Learned estimates of DFT results for known or invented materials (not calculations)

ML-DFT-r2SCAN run on BaLaCuGaO5 in Cc finished: G = 52 GPa
ML-r²SCAN+rVV10 run on tetragonal Na₂AgSn₂ in I4₁/amd finished: G = 19 GPa